These calculated values have been blurred a little, so none is exact.

With approximate HSE06, the E_seg (relative to bulk In0.25Ga0.75As) for Si_Ga or Si_In at the In0.25Ga0.75As/GaAs(001) interface (areal density 1.56 × 10¹⁴ cm⁻²) is 0.08 eV.
The approximate r2SCAN functional places the unrelaxed work of separation for the crystalline MoZrN2–amorphous HfO2 interface (remark: a learned potential made the glass) at about 2.69 J/m2.
With approximate r2SCAN, the trap level E_t − E_v (-/2-) for titanium at the zirconium position paired with yttrium at the zirconium position in monoclinic ZrO2 is 3.88 eV.
Question: For carbon at the oxygen position in β-Ga2O3 (C2/m), what is the acceptor ionization energy (0/-) in approximate PBE0? Answer: 4.36 eV.
We report the approximate r2SCAN energy of segregation from the silicon interior to the interface for C replacing Ge or Si at the interface between Ge and the Si(111) substrate (areal density 0.65 × 10¹⁴ cm⁻²) as -0.04 eV.
Approximate r2SCAN predicts the lowest energy found at a separation of 4.81 Å relative to the nearest-neighbor pair (charge state -1) for F on O's site next to Mg on Zr's site in monoclinic ZrO2 (P21/c) to be 0.5 eV.
The approximate r2SCAN data give the trap level E_t − E_v (2+/+) for lanthanum at the hafnium position paired with yttrium at the hafnium position in ferroelectric orthorhombic HfO2 (remark: the host may rearrange around La_Hf–Y_Hf(+2); the host may rearrange around La_Hf–Y_Hf(+1)) as about -0.53 eV.
At the approximate HSE06+SOC level, the n-SBH change for substitutional C on Si site 2 (2 Ti, 1 Ge and 2 Si neighbors) in the amorphous Ti0.33(Si,Ge)0.67 contact layer on Si0.5Ge0.5 (sample 2) is -0.01 eV.
